orthorhombic dicalcium silicate (010) with a cubic barium oxide (100) overlayer, fit 2 / ML-r²SCAN+rVV10 with HSE06 band edges / VBO (BaO relative to Ca2SiO4): 1.78 eV
molybdenum trisulfide (100) [Pnma] with a cubic aluminum arsenide (110) overlayer / ML-r²SCAN+rVV10 with HSE06 band edges / VBO (AlAs relative to MoS3): 0.26 eV
orthorhombic calcium orthostannate (101) with a tetragonal bismuth oxyfluoride (001) overlayer / ML-r²SCAN+rVV10 with HSE06 band edges / VBO (BiOF relative to Ca2SnO4): -0.44 eV
chalcopyrite silver indium telluride (001) with a cubic magnesium sulfide (100) overlayer / ML-r²SCAN+rVV10 with HSE06 band edges / VBO (MgS relative to AgInTe2): -0.48 eV
I4/mmm Th2N2Te(101) on Cmcm KCuO2(010) / ML-r²SCAN+rVV10 with HSE06 band edges / VBO (Th2N2Te relative to KCuO2): 2.64 eV
Fm-3m CsF(100) on I-43d Bi4Si3O12(110) / ML-r²SCAN+rVV10 with HSE06 band edges / VBO (CsF relative to Bi4Si3O12): -1.03 eV
rhombohedral RbHoSe2 (11-20) with a trigonal tellurium (10-10) overlayer, fit 4 / ML-r²SCAN+rVV10 with HSE06 band edges (remark: 4f levels left out) / VBO (Te relative to RbHoSe2): 0.86 eV
cubic barium telluride (100) with a cubic rubidium iodide (110) overlayer / ML-r²SCAN+rVV10 with HSE06 band edges / VBO (RbI relative to BaTe): -1.69 eV
P21/m HfSe3(001) on Fm-3m LiBr(100), fit 2 / ML-r²SCAN+rVV10 with HSE06 band edges / VBO (HfSe3 relative to LiBr): 1.31 eV
tetragonal Ba2ZnN2 (001) with an orthorhombic AlInN2 (110) [wurtzite (10-10)] overlayer / ML-r²SCAN+rVV10 with HSE06 band edges / VBO (AlInN2 relative to Ba2ZnN2): -0.99 eV
cubic germanium (100) with a NaCl-type terbium nitride (100) overlayer / ML-r²SCAN+rVV10 with HSE06 band edges (remark: 4f levels left out) / VBO (TbN relative to Ge): -0.96 eV
AgYO2 (11-20) [R-3m] with an orthorhombic yttrium fluoride (010) overlayer / ML-r²SCAN+rVV10 with HSE06 band edges / VBO (YF3 relative to AgYO2): -4.42 eV
hexagonal zinc oxide (0001)A with a low-BaSi2O5 (100) overlayer / ML-r²SCAN+rVV10 with HSE06 band edges / VBO (BaSi2O5 relative to ZnO): -1.53 eV
cubic iron monosilicide (110) with an orthorhombic Ge2ON2 (100) overlayer / ML-r²SCAN+rVV10 with HSE06 band edges / VBO (Ge2ON2 relative to FeSi): -2.02 eV
monoclinic niobium pentoxide (100) with a tetragonal cadmium silicon arsenide (110) overlayer, fit 3 / ML-r²SCAN+rVV10 with HSE06 band edges / VBO (CdSiAs2 relative to Nb2O5): 3.37 eV
tetragonal barium tritelluride (100) with a hexagonal Ba4Ta2O9 (10-12) overlayer / ML-r²SCAN+rVV10 with HSE06 band edges / VBO (Ba4Ta2O9 relative to BaTe3): -1.72 eV
tetragonal copper indium sulfide (110) with a cubic MgSe2 (100) overlayer, fit 2 / ML-r²SCAN+rVV10 with HSE06 band edges / VBO (MgSe2 relative to CuInS2): -0.39 eV
Pnma ScAlO3(110) on F-43m CdTe(110), fit 2 / ML-r²SCAN+rVV10 with HSE06 band edges / VBO (ScAlO3 relative to CdTe): -2.63 eV
h-YInO3 (10-10) with a silica (100) [P41212] overlayer / ML-r²SCAN+rVV10 with HSE06 band edges / VBO (SiO2 relative to YInO3): -1.02 eV
tetragonal Ga2AsP (100) [zincblende (110)] with a hexagonal indium(III) selenide (10-10) overlayer / ML-r²SCAN+rVV10 with HSE06 band edges / VBO (In2Se3 relative to Ga2AsP): -0.82 eV
M'-type gadolinium tantalate (001) with an orthorhombic Bi2TeO5 (100) overlayer / ML-r²SCAN+rVV10 with HSE06 band edges (remark: 4f levels left out) / VBO (Bi2TeO5 relative to GdTaO4): 1.21 eV
cubic lanthanum hafnate (110) with a rhombohedral cesium oxide (0001) overlayer / ML-r²SCAN+rVV10 with HSE06 band edges / VBO (Cs2O relative to La2Hf2O7): 3.42 eV
tetragonal mercuric iodide (001) with a cubic cadmium selenide (100) overlayer / ML-r²SCAN+rVV10 with HSE06 band edges / VBO (CdSe relative to HgI2): 0.94 eV
P4/nmm LaOF(101) on F-43m GaAs(110), fit 2 / ML-r²SCAN+rVV10 with HSE06 band edges / VBO (LaOF relative to GaAs): -3.17 eV
I-42d SiO2(110) on I-42d AgGaSe2(101) / ML-r²SCAN+rVV10 with HSE06 band edges / VBO (SiO2 relative to AgGaSe2): -3.75 eV
monoclinic niobium pentoxide (100) with a tetragonal germanium dioxide (110) overlayer / ML-r²SCAN+rVV10 with HSE06 band edges / VBO (GeO2 relative to Nb2O5): -0.04 eV
tetragonal Ca4As2O (001) with a tetragonal zinc thiogallate (100) overlayer / ML-r²SCAN+rVV10 with HSE06 band edges / VBO (ZnGa2S4 relative to Ca4As2O): -2.73 eV
cubic antiperovskite Ca3PN (110) with a cubic hafnium oxide (110) overlayer / ML-r²SCAN+rVV10 with HSE06 band edges / VBO (HfO2 relative to Ca3PN): -3.65 eV
kesterite-type Cu2ZnGeTe4 (001) with a 4H silicon carbide (10-10) overlayer / ML-r²SCAN+rVV10 with HSE06 band edges / VBO (SiC relative to Cu2ZnGeTe4): -1.35 eV
tetragonal Sr4P2O (110) with a pyrochlore lanthanum stannate (100) overlayer / ML-r²SCAN+rVV10 with HSE06 band edges / VBO (La2Sn2O7 relative to Sr4P2O): -2.91 eV
orthorhombic iron diphosphide (010) with an orthorhombic SrCaSi (001) overlayer / ML-r²SCAN+rVV10 with HSE06 band edges / VBO (SrCaSi relative to FeP2): 0.82 eV
rhombohedral RbHoSe2 (11-20) with a hexagonal gallium(II) sulfide (0001) overlayer, fit 4 / ML-r²SCAN+rVV10 with HSE06 band edges (remark: 4f levels left out) / VBO (GaS relative to RbHoSe2): -1.04 eV